Estimates for ideal, clean interfaces

We ran estimated r²SCAN+rVV10 on TiSi₂(010) (Cmcm) grown on cubic SnTe(100) (remark: this method failed a lab check: work of separation) and found that its work of separation is 1.6 J/m². We ran estimated r²SCAN+rVV10 on orthorhombic AuSn₄(010) grown on hexagonal ZrTe(112̄0) and found that its work of separation is 1.15 J/m². We ran estimated r²SCAN+rVV10 on Pm-3m ScAl3(110) on P-3m1 Ta2C(01-11) and found that its work of separation is 3.37 J/m². We ran estimated r²SCAN+rVV10 on Fm-3m La(100) on Pnma Ca2Si(001) (remark: this method failed a lab check: work of separation) and found that its work of separation is 1.26 J/m². We ran estimated r²SCAN+rVV10 on cubic SrPd₂(100) grown on tetragonal Gd₂BiO₂(001) and found that its work of separation is 2.48 J/m². We ran estimated r²SCAN+rVV10 on cubic Mo(100) grown on cubic Al(100) and found that its work of separation is 4.64 J/m². When cubic Sc₃InN(100) grown on cubic Ag(100) is calculated with estimated r²SCAN+rVV10, the work of separation is 2.14 J/m². When orthorhombic Fe₃Al₂Si₄(010) grown on orthorhombic FeAl₆(100) is calculated with estimated r²SCAN+rVV10, the work of separation is 2.89 J/m². We ran estimated r²SCAN+rVV10 on tetragonal WSi₂(001) grown on monoclinic TaTe₂(201̄) and found that its work of separation is 0.94 J/m². When cubic TiRe(110) grown on cubic YH₂(111) is calculated with estimated r²SCAN+rVV10, the work of separation is 2.81 J/m². When hexagonal Ru(0001) grown on orthorhombic TaVO₅(101) is calculated with estimated r²SCAN+rVV10 (remark: this method failed a lab check: work of separation), the work of separation is 1.02 J/m². We ran estimated r²SCAN+rVV10 on cubic ZrW₂(110) grown on cubic ScRh₃(100) and found that its work of separation is 5.96 J/m².